Estimates, from a fitted model

# ML-estimated average atomic volume [Å^3]; ML-estimated linear thermal expansion coefficient [10⁻⁶/K]
OsP4Si4, 16.57, 5.9
CuO4PSb [C2], 13.70, 13
Sr0.1Ca3.9IrO6, 12.72, 12
Cs2F8Hg2Pd, 18.62, 19
Ag3F7Mo, 14.39, 22
AlRb3Te3, 41.7, 29
Ba13Ca2, 60.7, 21
F16GaHf2Rb5, 16.42, 25
P4Tb, 20.0, 9
KAu6H2OF6, 15.63, 23
CuH8C3NCl2, 10.84, 26
Cs9Ga6Br28Cl, 35.8, 37
Be3Ca4O24Te3V4, 13.04, 9
Ca2ClInO6, 14.12, 21
NdPd2Pr3Si2Sm, 25.0, 13
B7H8Cl4, 14.06, 34